Estimates, from a fitted model

For each compound: ML-estimated room-temperature thermal conductivity [W/(cm K)]; ML-estimated bulk modulus [GPa]; ML-estimated fusion temperature [kelvin]; ML-estimated formation energy [eV/atom]
cubic Co85 Ge15 (Im-3m) | 0.279 179 1449 -0.08
Ba1 Fe1 Ga4 Ni2 S10 | 0.0149 52 1336 -1.0
orthorhombic Ge1 O4 Te4 (Pbam) | 0.0221 30.6 843 -0.9
S3 Se1 Sm1 | 0.0157 46.1 1114 -1.3
RbYO2 | 0.0414 86 2135 -3.0
NbRu$_{0.0376}$C$_{0.9024}$ | 0.319 277 3166 -0.68
Ca$_{0.95}$Ba$_{0.05}$H$_{4}$TeO$_{6}$ | 0.0141 55 919 -1.6
As1 Sb2 Sr3 | 0.0127 40.0 1465 -1.1
B1 Eu3 O3 S3 | 0.0256 92 1575 -2.6
SrBiSO | 0.0254 50 1306 -1.8
Bi2 Ni1 Ti6 | 0.074 110 1617 -0.33
Zr0.9Ti0.1PbO3 | 0.0153 109 1613 -2.7
Cu$_{3}$NbS$_{3.92}$Se$_{0.08}$ | 0.0380 43.2 1416 -0.71
As4Mn3Se3 | 0.0392 38.5 1170 -0.47
Ge1 Sb6 Se10 | 0.0073 38.0 840 -0.26
Ni3 Sb4 Yb3 | 0.058 92 1537 -0.8